To the reader: each result here is what a machine-learned model estimates the named functional would give, not a calculation or measurement. Some random noise has been added.

The ML-r2SCAN value of the interface segregation energy (lowest-energy interface site minus semiconductor bulk site) for bismuth substituting for Si at the Gd5Si3/Si(111) interface (remark: an idealized interface) is -2.09 eV.
Density functional theory with ML-r2SCAN+rVV10 puts the relaxed work of separation (cost per unit area of detaching the film, with the impurity on the more favourable face) for rock salt-type MgO(110) coated with Pd(001), with 4.0 titanium atoms per square nanometre at the boundary (remark: this method failed a lab check: a work of adhesion's change between two substrates) at 2.6 J/m^2.
At the ML-r2SCAN level, the work of separation for the Ag(111)/FeB-type HfSi(111) stack with 6.2 atoms of carbon per square nanometre between the layers (remark: not checked against measurements) is about 1.3 J/m^2.
For reference, the ML-HSE06 Eb (energy cost of separating the pair) for neutral defects for the hafnium-manganese pair (Hf_{Si}–Mn_{i}) in diamond cubic elemental silicon is 1.4 eV.
The table lists the ML-r2SCAN relaxed work of adhesion for a film of CuZn(110) on Co2Si-type Ni2Si(210) with 8.9e14 atoms/cm² of fluorine at the interface (remark: not checked against measurements) as 0.52 J/m^2.
In the case of a bismuth–zirconium defect pair (Bi<sub>Zn</sub>–Zr<sub>i</sub>) in cubic ZnTe, the pair binding energy for neutral pair from neutral constituents (> 0 is attractive) from ML-HSE06 is 1.7 eV.
Turning to Co(0001) on N-ended δ-MoN-type MoN(11-20) with boron impurities at 4.5e14 cm⁻² trapped beneath the film (remark: not checked against measurements), the ML-r2SCAN impurity-modified work of separation amounts to about 3.02 J/m^2.
The entry for one hafnium atom in an interstitial position at the HfGe/Si(111) interface (remark: an idealized interface) records the ML-r2SCAN solute segregation energy (energy with the dopant at its preferred interface site less that with it in the semiconductor) as -3.5 eV.
The relaxed separation energy per unit area for Hf-ended aluminium diboride-type HfB2(0001) coated with CuAu(101), with nitrogen at a coverage of 3/4 ML at the boundary (remark: this method has passed no lab check, and failed one on pairs that react), according to ML-r2SCAN+rVV10, is 1.5 J/m^2.
Going by ML-r2SCAN, the interfacial dopant segregation energy for bismuth on the Si sublattice at the a-Al0.5Ca0.5O0.91N0.23/Si3Ge(001) interface (remark: an idealized interface; a learned potential made the glass) should be -0.73 eV.
